Values estimated by a neural network for real and hypothetical materials (not calculations):

We ran ML-RPBE on the (0001) facet of Ca3O11Te6 [P-3m1] and found that its RPBE ΔE_ads(*S) is 0.5 eV. We ran ML-r2SCAN on Pd3Y7 [P6_3mc] and found that its average linear thermal expansivity at room temperature is 11 ppm/K. We ran ML-r2SCAN+rVV10 on C20H15FN2O2 [P-1] and found that its G-modulus is 5 GPa. We ran ML-r2SCAN on GaSi8Sr21Zr2 [Pnma] and found that its Drude plasma frequency is 0.8 eV. We ran ML-HSE06 + SOC on AlAs0.125P0.875/Si0.1875Ge0.8125 on Ge(110) (remark: this method failed a lab check) and found that its valence band offset ΔEv (positive if lower in the second layer) is -1.4 eV. We ran ML-HSE06 on a cadmium-on-copper antisite defect in stannite-type CdCu2SnTe4 (remark: further charges may be stable) and found that its (+/0) level relative to the valence band maximum is 0.7 eV. When Sr migration by the interstitial mechanism in Sr2La9MgSe12 [P-3m1] (path: the easiest) is calculated with ML-r2SCAN+rVV10 on a learned potential's paths, the activation energy for migration is 1.0 eV. We ran ML-r2SCAN on MgO4Se [I4_1/a] and found that its optical permittivity ε_opt is 3.2. When HfPo2 [P6222] is calculated with ML-HSE06, the ΔEf is -0.6 eV per atom. We ran ML-r2SCAN on Mo8P5 on diamond(111) and found that its specific interfacial energy is 3.5 J m-2. When a film of trigonal GaPO4(0001) on cubic SnF3(100), fit 2 is calculated with ML-r2SCAN+rVV10 with HSE06 band edges, the valence band offset ΔEv (positive if lower in the substrate) is -1.4 eV. When HfTi2SbPN3 [P4/mmm] is calculated with ML-r2SCAN, the bulk modulus is 91 GPa. We ran ML-r2SCAN+rVV10 with HSE06 band edges on cubic Co2FeAl(110) on an orthorhombic Ag2GeO3(011) substrate (remark: this method failed a lab check) and found that its Schottky barrier height for electrons is 0.0 eV. When the (100) surface of GaPd2In3 [Cmcm] is calculated with ML-r2SCAN, the work function Φ is 4.2 eV. We ran ML-HSE06 + SOC on the junction between AlAs0.875P0.125 and Hg0.3125Zn0.6875S0.9375Se0.0625, (001) orientation, at the in-plane lattice constant of GaSb (remark: this method failed a lab check) and found that its valence band offset ΔEv (positive if lower in the second layer) is 0.4 eV. When R-3 TiNb3O6(10-11) on I41/amd ZrSiO4(110) is calculated with ML-r2SCAN+rVV10 with HSE06 band edges, the valence band offset ΔEv (positive if lower in the substrate) is 3.7 eV. When gadolinium replacing bismuth in BaBiNa3Sb2Sr2 [Amm2] is calculated with ML-DD-RSH-CAM (remark: further charges may be stable; 4f levels left out), the (+/0) level relative to the valence band maximum is 0.6 eV. When zirconium replacing yttrium in N5Si3Y [P2_12_12_1] is calculated with ML-HSE06 (remark: further charges may be stable), the (+/0) level relative to the valence band maximum is 3.3 eV. We ran ML-r2SCAN+rVV10 on bilayer TiFeTe2 (remark: this method failed a lab check) and found that its work of adhesion (Wad) is 0.35 J m-2. When InAs(001) contacted by RhTe2 is calculated with ML-r2SCAN, the specific interfacial energy is 0.7 J m-2. When TlCoPaS3 [P-3] is calculated with ML-r2SCAN+rVV10, the ΔEf is -1.2 eV per atom. When dilute-limit Co incorporation in C [P6_3/mmc] is calculated with ML-r2SCAN+rVV10, the enthalpy of dissolution of the solute from its elemental form is 5.3 eV. We ran ML-HSE06 on Ga14La7P18Tc [P6_3/mmc] and found that its static k value is 20. We ran ML-r2SCAN on the (113) facet of Al4PdRh5 [P4/mmm] and found that its work function Φ is 4.7 eV. We ran ML-r2SCAN+rVV10 with HSE06 band edges on P2/c ScTaO4(11-1) on F-43m ZnTe(110) and found that its valence band offset ΔEv (positive if lower in the substrate) is -3.3 eV. We ran ML-r2SCAN on Sr3ZrSe5 [Pmma] and found that its static k value is 21. We ran ML-r2SCAN on Ag6InZn2 [P4_2/mnm] and found that its bulk modulus is 99 GPa. When silicon diffusion via vacancies in SiTi [Pnma] (path: the easiest) is calculated with ML-r2SCAN on a learned potential's paths, the activation energy for migration is 0.8 eV. When a Hf(0001) contact to 1L-GeSe is calculated with ML-r2SCAN+rVV10, the ideal work of separation (unrelaxed) is 4.5 J m-2. When Li2Mo3S4 [P1] is calculated with ML-r2SCAN+rVV10 (remark: without LO-TO splitting), the ω_max(Γ) is 454 cm^-1. When B2Ru5Si [I4/mcm] is calculated with ML-r2SCAN (remark: without LO-TO splitting), the ω_max(Γ) is 587 cm^-1. We ran ML-r2SCAN on HfLaRhSe2Y [P3m1] and found that its bulk modulus is 90 GPa.